Approximate values from a learned model for real and hypothetical materials (not calculations).

BaRh₃P₂ (space group P3̄m1) was studied in ML-r2SCAN, where its cohesive energy equals 5.03 eV/atom. SrMn₂F₈ (space group C2/m) was studied in ML-r2SCAN, where its hydrostatic bulk modulus equals 57 GPa. Hf₆Cr₅Mn (space group Immm) was studied in ML-r2SCAN, where its magnetisation equals 0.326 T. C₁₈H₁₅TlN₄O₄ (space group P1̄) was studied in ML-r²SCAN+rVV10, where its elastic constant (C44) equals 5.9 GPa.